Surrogate-model predictions

{"formula": "monoclinic hafnium(IV) oxide", "case": "vanadium interstitial complexed with niobium at the hafnium position", "xc": "ML-HSE06", "E_b (> 0 is attractive) for (Nb_Hf–vanadiumᵢ)⁰ from Nb_Hf⁰ + vanadiumᵢ⁰ [eV]": 0.64}
{"formula": "sapphire (aluminum(III) oxide)", "case": "nickel interstitial complexed with the lithium interstitial", "xc": "ML-estimated HSE06", "E_b (> 0 is attractive) for neutral defects [eV]": 1.29}
{"formula": "zinc-blende GaAs", "sg": "F-43m", "case": "As on Ga's site next to Be on Ga's site", "xc": "ML-estimated HSE06", "E_b (> 0 is attractive) for (As_Ga–Be_Ga)⁻¹ from As_Ga⁰ + Be_Ga⁻¹ [eV]": 0.07}
{"formula": "wurtzite GaN", "sg": "P63mc", "case": "Ge on Ga's site next to interstitial O", "xc": "ML-estimated HSE06", "E_b (> 0 is attractive) for (Ge_Ga–Oᵢ)⁻¹ from Ge_Ga⁺¹ + Oᵢ⁻² [eV]": 0.89}